Surrogate-model predictions

ML-predicted HSE predicts that the Ga–Cu complex ($\mathrm{Ga_{P}}$–$\mathrm{Cu_{In}}$) in ZB indium phosphide (remark: shallow levels aren't counted) has a (+2/0) CTL above the VBM of 0.65 eV.

estimated HSE gives the Sc–Fe complex ($\mathrm{Sc_{Al}}$–$\mathrm{Fe_{Al}}$) in alpha-alumina in R$\bar{3}$c (remark: shallow levels aren't counted) a (+1/0) CTL above the VBM of 1.21 eV.

surrogate HSE predicts that O on N's site next to Zn on B's site in BN in F-43m (remark: shallow levels aren't counted) has a (+1/0) CTL above the VBM of 0.12 eV.

surrogate HSE gives the Zr–Ni complex ($\mathrm{Zr_{Hf}}$–$\mathrm{Ni_{Hf}}$) in monoclinic hafnium oxide in P2$_1$/c (remark: shallow levels aren't counted) a (−2/−3) CTL above the VBM of 5.15 eV.

estimated HSE predicts that the Si–Sb complex ($\mathrm{Si_{Zr}}$–$\mathrm{Sb_{Zr}}$) in ordered Hf$_{0.5}$Zr$_{0.5}$O$_2$ in Pc (an ordered alloy) (remark: shallow levels aren't counted) has a (+1/−1) CTL above the VBM of 3.91 eV.

estimated HSE predicts that the Sc–Br complex ($\mathrm{Sc_{Al}}$–$\mathrm{Br_{N}}$) in wurtzite aluminum nitride in P6$_3$mc (remark: shallow levels aren't counted) has a (+2/+1) CTL above the VBM of 4.2 eV.

ML-predicted HSE gives the O–Ag complex ($\mathrm{O_{C}}$–$\mathrm{Ag_{C}}$) in carbon (C) in Fd$\bar{3}$m (remark: shallow levels aren't counted) a (0/−1) CTL above the VBM of 1.97 eV.

ML-predicted HSE gives the Se–Mg complex ($\mathrm{Se_{O}}$–$\mathrm{Mg_{Si}}$) in quartz (silica) in P3$_2$21 (remark: shallow levels aren't counted) a (+3/+2) CTL above the VBM of 0.96 eV.

surrogate HSE predicts that the N–Ti complex ($\mathrm{N_{i}}$–$\mathrm{Ti_{Zr}}$) in monoclinic zirconia in P2$_1$/c (remark: shallow levels aren't counted) has a (+3/+2) CTL above the VBM of 1.41 eV.

ML-HSE predicts that the N–Al complex ($\mathrm{N_{i}}$–$\mathrm{Al_{Ga}}$) in IGZO (InGaZnO$_4$) in P2/m (an ordered alloy) (remark: shallow levels aren't counted) has a (+2/+1) CTL above the VBM of 1.14 eV.

ML-estimated HSE predicts that the vacancy–Te complex ($\mathrm{Vac_{N}}$–$\mathrm{Te_{N}}$) in wurtzite gallium nitride in P6$_3$mc (remark: shallow levels aren't counted) has a (+3/+2) CTL above the VBM of 0.03 eV.

ML-predicted HSE predicts that the Ti–Be complex ($\mathrm{Ti_{Ge}}$–$\mathrm{Be_{Ge}}$) in α-quartz germanium dioxide in P3$_1$21 (remark: shallow levels aren't counted) has a (+2/+1) CTL above the VBM of 0.13 eV.